ML-DFT (r2SCAN) predicts that MnBe2Al4Ru2 (Cm) has a resistivity times mean free path along worst axis of 73 ×10⁻¹⁶ Ω m². ML-DFT (r2SCAN) gives orthorhombic SrAuSn4 (Cmcm) a resistivity times mean free path along worst axis of 20.8 ×10⁻¹⁶ Ω m². ML-DFT (r2SCAN) gives tetragonal Y2Ni2Pt5Zn (P4/mbm) a resistivity times mean free path along worst axis of 23.2 ×10⁻¹⁶ Ω m². ML-r2SCAN+U gives SiSb4As3Ir4O24 (P-31c) a resistivity times mean free path along worst axis of 228 ×10⁻¹⁶ Ω m².